crystal; symmetry; functional; remark; result
bilayer Nb3IS8; -; ML-r2SCAN+rVV10; this method failed a lab check; W_sep 0.29 J m⁻²
interface of Zn0.75Cd0.25Se0.4375Te0.5625 with InAlAs (In fraction 0.3125) on InP(110); -; ML-HSE06 + spin-orbit coupling; this method failed a lab check; barrier height for electrons going from Zn0.75Cd0.25Se0.4375Te0.5625 to In0.3125Al0.6875As 0.0 eV
amorphous Co0.78In0.12P0.1; -; ML-r²SCAN; "a learned potential made the glass; the modulus is about 15% above a fully relaxed glass's"; Young's modulus of elasticity 127 GPa
CuSiF6; P-1; ML-PBEsol+U; without LO-TO splitting; highest phonon wavenumber at q = 0 (without LO–TO splitting) 761 1/cm